These calculated values have been blurred a little, so none is exact

approximate HSE06 predicts that the 1NN complex of Al at a site normally held by Zr with Al occupying one Zr site in monoclinic ZrO2 (remark: the host may rearrange around Al_Zr–Al_Zr(+1); a lower state of Al_Zr–Al_Zr(+1) may be missing) has a ε(+1/0) above the valence band maximum of 0.82 eV.

approximate HSE06 predicts that a vacancy on the Al site next to an O vacancy in α-Al2O3 has a -1/-2 ionization level above the VBM of 5.47 eV.

approximate HSE06 gives a complex of boron on the carbon site and boron in place of one carbon atom in 3C-SiC a -1/-2 charge-state transition energy above the VBM of 1.76 eV.

approximate HSE06 gives a nearest-neighbor pair of P in place of one Te atom and Ag on the Cd site in zinc-blende CdTe a E(-1/-2) − E_VBM of 0.87 eV.

approximate HSE06 predicts that the Ga_Si-F_i complex in SiGe, ordered as zinc blende (the real alloy is random) (remark: Ga_Si–F_i(0) can rearrange into a lower defect; Ga_Si–F_i can rearrange into a lower defect) has an energy of the 0/-2 transition above the valence band top of 0.6 eV.

approximate HSE06 predicts that C on O's site next to interstitial Li in α-quartz SiO2 has a thermodynamic 0/-1 level above the valence band of 4.12 eV.

approximate HSE06 predicts that a Ga atom occupying a Ge site paired with Ga at a Ge site in diamond-cubic Ge (remark: Ga_Ge–Ga_Ge(0) may not be converged; Ga_Ge–Ga_Ge(-1) may not be converged) has a 0/-1 level, VBM-referenced of 0.17 eV.

approximate HSE06 predicts that F at a site normally held by O with Y occupying one Hf site as its nearest neighbour in monoclinic HfO2 (remark: at or just beyond a band edge in HSE06) has a -1/-2 ionization level above the VBM of 5.62 eV.

approximate HSE06 gives a N atom at an interstitial site in wurtzite GaN a (+1/0) level measured from the valence band maximum of 2.4 eV.

approximate HSE06 predicts that the 1NN complex of C occupying one N site with one H atom in an interstitial position in β-Si3N4 in P63/m has a ε(+2/0) − E_V of -0.17 eV.

approximate HSE06 predicts that a N atom occupying a Se site in 2H-WSe2 has a E(0/-1) − E_VBM of -0.32 eV.

approximate HSE06 predicts that the La_Ca-O_F complex in alpha-CaF2 (remark: the host may rearrange around La_Ca–O_F(+2)) has a position of the +2/+1 level above the VBM of 1.18 eV.

approximate HSE06 predicts that Zr at a site normally held by Ga and substitutional N on the O site on neighbouring sites in β-Ga2O3 has a transition level above valence band (+1/0) of 2.05 eV.

approximate HSE06 gives H at an interstitial site paired with Cl occupying one S site at nearest-neighbour distance in 2H-MoS2 in P63/mmc a (0/-1) level measured from the valence band maximum of 1 eV.

approximate HSE06 predicts that the N-on-S substitution directly beside an empty W lattice site in 2H-WS2 has a ε(0/-1) − E_V of 0.15 eV.

approximate HSE06 gives Ca on La's site in rhombohedral perovskite LaAlO3 a 0/-1 charge-state transition energy above the VBM of 0.14 eV.

approximate HSE06 predicts that the nearest-neighbour configuration of substitutional W on the Hf site and F substituting for O in HfZrO4 in Pc (an ordered alloy) (remark: some electrons of F_O–W_Hf(-2) may be the host's own) has a -1/-2 ionization level above the VBM of 4.94 eV.

approximate HSE06 gives a nearest-neighbor pair of nitrogen in place of one oxygen atom and gallium in place of one indium atom in bixbyite In2O3 in Ia-3 (remark: the host may rearrange around Ga_In–N_O(+4)) a transition level for +4/+3 relative to the VBM of 1.01 eV.

approximate HSE06 gives a complex of a hydrogen atom at an interstitial site and a hydrogen interstitial in ZrSiO4 in I41/amd a ε(+2/0) referenced to the valence band edge of 4.27 eV.

approximate HSE06 gives the first-neighbour pair formed by a vacancy on the Si sublattice and one Zn atom in place of a host Si atom in silicon a 0/-1 charge-state transition energy above the VBM of 1.26 eV.